Surrogate-model predictions

According to ML-predicted r2SCAN+rVV10, the CuAl2-type Ni2B(112)–Ir(001) interface (remark: this method has passed no lab check, and failed one on pairs that react) has an interface separation energy of 4.91 J/m^2.

According to ML-predicted r2SCAN+rVV10, the WC-terminated ζ-Fe2N-type W2C(110)–Au(001) interface (remark: this method has passed no lab check, and failed one on pairs that react) has an interface separation energy of 3.06 J/m^2.

At the ML-predicted r2SCAN+rVV10 level, R-3m RbTbSe2(10-14) on P63mc BeO(11-20) shows a work of separation per unit area of 0.42 J/m^2.

According to ML-predicted r2SCAN+rVV10, Fm-3m Ag(111) on Fm-3m YP(100) has a work of separation per unit area of 1.25 J/m^2.

At the ML-predicted r2SCAN+rVV10 level, a hexagonal WN(10-10)/orthorhombic Nb2C(100) junction shows a work of separation per unit area of 3.16 J/m^2.

According to ML-predicted r2SCAN+rVV10, Fm-3m Na2Te(110) on R-3 MnTiO3(10-14) has a work of separation per unit area of 0.93 J/m^2.

At the ML-predicted r2SCAN+rVV10 level, a tetragonal FePt(101)/hexagonal MoN(10-10) junction shows a work of separation per unit area of 2.9 J/m^2.

According to ML-predicted r2SCAN+rVV10, a cubic PtSn2(110)/cubic V3Si(110) junction has a work of separation per unit area of 3.49 J/m^2.